Machine-learning estimates, not calculations

compound & symmetry & system & functional & binding energy (positive if they attract) (Fermi level at mid-gap) [eV] \\
\hline
monoclinic HfO2 & P21/c & Fe at a Hf site paired with interstitial Co & ML-HSE06 & 1.24 \\